ML estimates for real and hypothetical materials (not simulated directly):

We ran ML-r2SCAN on a HgNaAs(11-20) slab [P6_3mc] and found that its γ_surf is 0.37 J/m2.
When Hf2ScNaS6 [P-31m] is calculated with ML-r2SCAN, the me* is 0.94 m_0.